Compound & Space group & Method & Plasma frequency ω$_p$ [eV] \\
\hline
C5 Ni3 Sr4 & C2/m & ML-r2SCAN meta-GGA & 1.44 \\
Ca2Mn3ZnGe4 & P-4m2 & ML-r2SCAN meta-GGA & 2.45 \\
Co9 Sc1 Si2 & P4/mmm & ML-r2SCAN meta-GGA & 3.73 \\
Ba2 Pd1 Si3 & Fmmm & ML-r2SCAN meta-GGA & 2.65 \\
Ca2 Ga1 Mn1 Se5 & Cmc2$_1$ & ML-r2SCAN+rVV10 & 1.23 \\
Se4 Ta2 Te2 W1 & P3m1 & ML-r2SCAN+rVV10 & 1.62 \\
Ca1 Ga4 Ni1 Pd4 Re1 & I4/mmm & ML-r2SCAN meta-GGA & 4.02 \\
Ho1 Os2 Si2 & I4/mmm & ML-r2SCAN meta-GGA & 4.88 \\